These calculated values have been blurred a little, so none is exact.

For the valence-band edge of ZnTe above that of In₀.₈₇₅Al₀.₁₂₅As of the ZnTe–InₓAl₁₋ₓAs (x = 0.875) heterointerface, coherently strained to (110)-oriented ZnTe, approximate HSE06 with spin–orbit coupling yields about -0.24 eV.
Next is a monovacancy (V_C) in diamond (C), where approximate r2SCAN puts the (0/1-) charge transition level above the VBM at 1.78 eV.
Next is a cubic SrN₂O₆(100)/rock-salt CdO(100) heterostructure, where approximate r²SCAN+rVV10 with HSE06 band edges puts the valence-band edge of SrN₂O₆ above that of CdO at -3.74 eV.
Note that the approximate r2SCAN metastable (3+/2+) charge transition level above the VBM for a selenium divacancy (V_Se–V_Se) in zinc-blende ZnSe (F-43m) is 0.1 eV.
Here the valence-band edge of MoTe₂ above that of PbSe for a hexagonal MoTe₂(0001)/cubic PbSe(100) heterostructure is given by approximate r²SCAN+rVV10 with HSE06 band edges as about -0.8 eV.
Method: approximate r2SCAN; property: energy change on moving the impurity from bulk silicon to the interface; structure: Si₀.₇₅Ge₀.₂₅ on (001) Si with Sb substitution for either Ge or Si at the interface (at a coverage of 0.84 × 10¹⁴ atoms cm⁻²) (remark: the alloy is an ordered stand-in); value: about 0.0 eV.
The interfacial work of separation for hexagonal Tb(10-10)/tetragonal BaSrTi₂O₆(110) [perovskite (100)] (remark: this method failed a lab check: work of separation), according to approximate r²SCAN+rVV10, is about 3.5 J m-2.
Going by approximate r²SCAN with HSE06 band edges, the Schottky barrier to the valence band for Ta2Si on 6H-SiC(0001) (remark: this method failed its lab check) should be about 2.45 eV.
The approximate r2SCAN functional places the relative energy when substituting for Ge in the first Ge atomic layer (main interface site = 0) for substitutional Al on Ge or Si sites at the Ge/Si₀.₂₅Ge₀.₇₅(001) interface (at a coverage of 1.59 × 10¹⁴ atoms cm⁻²) (remark: the alloy is an ordered stand-in) at about 0.00 eV.
When an O–vacancy defect pair (Oᵢ–V_Si) in diamond cubic Si is treated with approximate HSE06, the pairing energy (neutral pair from neutral constituents, isolated defects minus complex) is 1.74 eV.
If approximate r²SCAN+rVV10 with HSE06 band edges is used for HfSeS on ZrS2, the resulting conduction-band edge of HfSeS above that of ZrS₂ is about 0.28 eV.
If approximate HSE06 is used for a F–Mn defect pair (Fᵢ–Mn_Ga) in wurtzite GaN (P6₃mc) (remark: Mn_Ga–F_i can rearrange into a lower defect), the resulting (0/1-) charge transition level below the CBM is 2.09 eV.
The approximate HSE06 prediction for the pairing energy (neutral pair from neutral constituents, isolated defects minus complex) of a N–Al defect pair (N_O–Al_Y) in cubic Y₂O₃ is about 0.32 eV.
Applied to the In-doped a-Ti₀.₃₃(Si,Ge)0.67/Si₀.₅Ge₀.₅ contact (sample 4, dopant on Ge site 4 in plane 3, next to 1 Ti, 1 Ge and 3 Si), approximate r²SCAN (VASP, relaxed, cells: 2, spin orbit: False) gives the bulk-to-site segregation energy as -0.55 eV.
Modelling Pm-3m VTc(100) on Fm-3m PbSe(100) (remark: this method failed a lab check: a barrier's change between two metals on one substrate) with approximate r²SCAN+rVV10 with HSE06 band edges, one finds that the Schottky barrier to the valence band is about 0.5 eV.
